monoclinic Sr₃Al₄P₂ [C2/m, monoclinic] by ML-r2SCAN -> reflectance (650 nm) 36.7 %
tetragonal ordered Hf₀.₇₅Ti₀.₂₅O₂ [I-42m, tetragonal], substitutional F on the O site (FO) by ML-r2SCAN with HSE06 band edges (remark: further charges may be stable) -> transition level below conduction band (+1/0) 1.07 eV
orthorhombic Ce₂N₂S [Cmcm, orthorhombic] by ML-r2SCAN -> isochoric specific heat at 298 K 0.316 J/(g K)
rhombohedral CaZnTeSe [R3m, rhombohedral] by ML-r2SCAN+rVV10 and r2SCAN -> mean longitudinal polar phonon 26.9 meV
tetragonal RhAl₃P₄ [I-42m, tetragonal] by ML-r2SCAN shifted to the HSE06 gap -> onset of direct absorption at 10 per μm 2.21 eV
rhombohedral PbV₃(NbO₄)(SO₄)(OH)₆ [R3m, rhombohedral] by ML-r2SCAN+U -> hole mass (along c) 6.6 m_e
triclinic C₁₁H₁₉N₃O₃ [P1, triclinic], C vacancy (VC), growth conditions giving the lowest defect formation energy by ML-r2SCAN with HSE06 band edges (remark: further charges may be stable) -> formation energy with Fermi level at valence band top (charge +2) 0.72 eV
cubic Cr₂MgMn₃O₈ [P4₃32, cubic] by ML-r2SCAN+U -> hydrostatic bulk modulus 172 GPa